Mg2Ti3VS8 (C2/c) was studied in ML-r²SCAN, where its formation energy equals -1.55 eV atom⁻¹.